# Approximate values from a learned model

ML-r2SCAN+rVV10 with HSE06 band edges run on silver(111)/barium fluoride (110) finished: electron barrier = 4.21 eV